# Machine-learning estimates for possibly hypothetical materials (not calculations)

With ML-r2SCAN+rVV10 with HSE06 band edges, we obtain for the interface between Zn(0001) and wolframite-type ZnWO₄(010) an electron barrier of 0.51 eV.
Calculations on the (121) face of triclinic V₂AgF₇ in No. 2 (from the bulk band edges) with ML-HSE yield an ionization potential of 7.32 eV.
With ML-r²SCAN, we obtain for silicon substituting for gallium in hexagonal GaN in No. 186 (remark: further charges may be stable) a transition level above valence band (+1/0) of 3.14 eV.
Calculations on Li2AgIr3O6 in P63/mmc with ML-r²SCAN yield a mean linear thermal expansion at 300 K of 9.6 ppm/K.
Calculations on rhombohedral PdCu₈In₂Zr₁₂Hf₂ in No. 166 with ML-r²SCAN yield a bulk modulus of 119 GPa.
With ML-r²SCAN, we obtain for monoclinic Zn₁₂Al₁₈Mn₂₀Ca₅ in No. 8 a shear modulus of 54 GPa.
With ML-r2SCAN+rVV10 with HSE06 band edges, we obtain for Pnma Sb2Se3(100) on Pn-3m Cu2O(110) a valence offset (film less substrate) of -0.51 eV.
Calculations on the (011̄1) face of trigonal AlRh₂F₉ in No. 164 (from the bulk band edges) with ML-HSE yield an ionization potential of 9.35 eV.
Calculations on melt-quenched amorphous (Al2O3)0.241(SrO)0.383(In2O3)0.177(SiO2)0.199 with ML-r2SCAN+rVV10 (remark: a learned potential made the glass) yield a density of 4.32 g/cm³.
With ML-r2SCAN and r2SCAN+rVV10, we obtain for tetragonal HoKTe₄ in No. 125 an electronic permittivity of 9.0.
With ML-r²SCAN, we obtain for a neutral oxygen vacancy in orthorhombic MoLaO₃ in No. 62 (O-rich) a defect formation energy of 5.63 eV.
Calculations on Ca6Mn5Nb10Zn4O40 in P-1 with ML-r2SCAN+U yield an energy of formation of -2.84 eV per atom.
Calculations on triclinic AuZn₂LiRb₂S₂O₂ in No. 2 with ML-r²SCAN yield a shear modulus of 14.3 GPa.
Calculations on K3Mn4Mo9S19 in R-3m with ML-r²SCAN yield an energy of formation of -1.03 eV per atom.
With ML-r²SCAN, we obtain for V2AlC on H-terminated diamond(111) an interface energy of 1.29 J/m².
With ML-GGA-PBEsol, we obtain for TlAl4 in Ccce a shear modulus of 15.8 GPa.
Calculations on monoclinic Pd₁₃Fe₆Zn₄ in No. 8 with ML-r²SCAN yield a bulk modulus of 166 GPa.
With ML-HSE, we obtain for the (116) face of tetragonal Zn₂CdCa₂S₅ in No. 119 (from the bulk band edges) an ionization potential of 6.04 eV.
With ML-r²SCAN, we obtain for zircon-type VYO₄ an energy of formation of -3.30 eV per atom.
With ML-r2SCAN+rVV10, we obtain for amorphous Ti53Al47 oxide (remark: a learned potential made the glass) a formation energy of -3.26 eV/atom.
With ML-r²SCAN, we obtain for rhombohedral Ni₂LiIO₆ in No. 148 a mean electron mass of 0.70 electron masses.
Calculations on triclinic Sc(AsO₃)₃·5H₂O in No. 2 with ML-r2SCAN+rVV10 yield an energy of formation of -1.43 eV per atom.
Calculations on amorphous Hf0.9B0.1O1.95 on GaN with ML-r2SCAN with hybrid band edges (remark: a learned potential made the glass; this method failed a lab check) yield an electron barrier of 2.03 eV.
Calculations on YCo3 on β-Ga2O3(100) with ML-r²SCAN yield an interface energy of -2.90 J/m².
With ML-HSE06 with spin–orbit coupling, we obtain for AlP0.8125Sb0.1875/Si0.875Ge0.125 on GaAs(001) (remark: this method failed a lab check) an electron barrier from the first layer into the second of -0.27 eV.
With an ML model of a learned potential, we obtain for amorphous scandium aluminum silicon titanium oxide (Sc₀.₄₂Al₀.₃₇Si₀.₁₁Ti₀.₁O₁.₆₀₅) a density of 3.33 g/cm³.
With ML-r2SCAN+rVV10 with HSE06 band edges, we obtain for the interface between CoAl(110) and M′-fergusonite-type YTaO₄(1̄11) an electron barrier of 1.72 eV.
Calculations on triclinic Bi₂Tl₂Nb₆BaO₂₀ in No. 2 with ML-r2SCAN+rVV10 (remark: without LO-TO splitting) yield a top optical phonon of 904 cm⁻¹.
With ML-r²SCAN, we obtain for Gd3Be2Ta4N11 in P4bm a shear modulus of 105 GPa.
Calculations on the AlAs/InAsP (P fraction 0.875) heterojunction, coherently strained to (110)-oriented AlAs₀.₆₂₅P₀.₃₇₅ with ML-HSE06 with spin–orbit coupling (remark: this method failed a lab check) yield a hole barrier from the first layer into the second of -0.41 eV.
Calculations on monoclinic RhAgCaO₃F₃ in No. 8 with ML-r²SCAN yield an estimated band gap of 0.06 eV.
Calculations on monoclinic Ta₃YO₉ in No. 4 (temperature: 300) with ML-r²SCAN yield a mean lattice thermal conductivity with one isotope of each element at 300 K by the Boltzmann equation in r2SCAN of 4.0 W/(m K).